Q: What does ML-r2SCAN give for NbCoAgPd5 (P213)?
A: The formation energy per atom is -0.2 eV per atom.

Q: What does ML-r2SCAN give for the (001) facet of Sr(OH)2 (#62) (from the bulk band edges)?
A: The ionization energy is 5.7 eV.

Task: estimate the ML-r2SCAN result for the (112) facet of Mg2Ru3O11 (#107).
Answer: WF 6.2 eV

Task: estimate the ML-r2SCAN+rVV10 result for SnTe(100) (Fm-3m) covered by TiSi(110) (Pnma) (remark: this method failed a lab check).
Answer: work of interfacial separation 1.3 J/m2

Task: estimate the ML-HSE06 with spin–orbit coupling result for a GaAs/Al0.0625Ga0.9375As0.375P0.625 heterostructure on GaP(001) (remark: this method failed a lab check).
Answer: VBO (first layer relative to the second layer) 0.4 eV

Task: estimate the ML-r2SCAN+U result for the (11-20) surface of Zn2FeCuO4 (P3m1).
Answer: ionization energy 5.1 eV

Q: What does ML-DD-RSH-CAM with spin-orbit coupling give for BeCd2Si3As6 (#43)?
A: The predicted energy band gap is 1.6 eV.

Q: What does ML-r2SCAN+rVV10 give for TlIn3Te3 (#58)?
A: The me* is 0.23 m₀.

Q: What does ML-r2SCAN give for Ag2ZnO4 (I41/a)?
A: The hole mass is 4 m₀.

Task: estimate the ML-r2SCAN result for amorphous SiO2/HfO2 with an oxide layer of 50% Al and 50% Y (remark: a learned potential made the glass; this method failed a lab check; the HfO2 is largely crystalline).
Answer: threshold voltage shift ΔVth -0.17 V

Task: estimate the ML-r2SCAN+rVV10 result for monolayer arsenene in contact with TiTe2.
Answer: ideal work of separation (unrelaxed) 0.2 J/m2

Task: estimate the ML-r2SCAN+rVV10 result for InSnI3 (#148).
Answer: compression modulus 13 GPa

Task: estimate the ML-HSE06 result for a Se_{As} center in InAsS4 (#82) (remark: further charges may be stable).
Answer: ε(+1/0) − Ev 1.5 eV

Task: estimate the ML-r2SCAN result for PdAl (#198).
Answer: bulk resistivity at room temperature 12 μΩ-cm

Task: estimate the ML-r2SCAN result for Na6FeB4O10 (#2).
Answer: compression modulus 65 GPa

Q: What does ML-r2SCAN give for a V_{Sr} (q = 0) center in Sr3CaSn2 (#72) (μ_Sr at the Sr-rich limit)?
A: The formation enthalpy is 2.1 eV.

Task: estimate the ML-RPBE result for the (110) surface of Cr3Bi2Se2 (I213).
Answer: *OH adsorption energy ΔE from RPBE -0.5 eV

Task: estimate the ML-r2SCAN result for DySbO4 (#15).
Answer: isotopically pure average lattice thermal conductivity at room temperature (r2SCAN, BTE) 7 W/(m K)

Q: What does ML-r2SCAN give for As/Nb site exchange in Nb6As6C (#227) (charge: 0)?
A: The antisite pair formation energy (nearby sites) is 4.8 eV.

Task: estimate the ML-r2SCAN result for Cu7HgTeBr7 (#160).
Answer: formation energy per atom -0.3 eV per atom

Q: What does ML-HSE06 with spin–orbit coupling give for AlSb/In0.375Al0.625As0.5Sb0.5 on GaSb(001) (remark: this method failed a lab check)?
A: The VBO (first layer relative to the second layer) is 0.1 eV.

Task: estimate the ML-r2SCAN result for non-crystalline B19Te81 (at.%) (remark: a learned potential made the glass).
Answer: formation energy per atom 0.1 eV per atom

Q: What does ML-r2SCAN+rVV10 give for bilayer Bi2Se2Te (remark: this method failed a lab check)?
A: The interlayer separation energy is 0.29 J/m2.

Q: What does ML-HSE06 give for C12H16OSi (P1)?
A: The predicted energy band gap is 4.5 eV.

Task: estimate the ML-r2SCAN result for F in Al at 450 K.
Answer: grain boundary segregation free energy -0.8 eV

Task: estimate the ML-r2SCAN+rVV10 result for V3B4(001) (Immm) covered by AlTaO4(010) (Pbcn) (remark: this method failed a lab check).
Answer: work of interfacial separation 2.6 J/m2

Q: What does ML-r2SCAN+U give for NaAlCrF6 (C2)?
A: The hole mass is 35 m₀.

Q: What does ML-RPBE give for the (0001) facet of Zr14Ga2C9 (#193)?
A: The ΔE_Cl (RPBE) is -3.0 eV.

Q: What does an ML model of a dielectric-dependent hybrid with spin–orbit coupling give for a KNbO3/YSc0.5Lu0.5O3 heterostructure on NdGaO3(001) (remark: this method failed a lab check)?
A: The VBO (first layer relative to the second layer) is -0.4 eV.

Q: What does ML-r2SCAN+rVV10 give for amorphous Nb33Cr30Si28Y9 oxide (remark: a learned potential made the glass)?
A: The formation energy per atom is -2.8 eV per atom.

Q: What does ML-PBEsol give for Sc4Ge2C (#164)?
A: The modulus of rigidity (G) is 51 GPa.

Task: estimate the ML-RPBE result for the (001) facet of Ti3W4O (#25).
Answer: *OH adsorption energy ΔE from RPBE -1.2 eV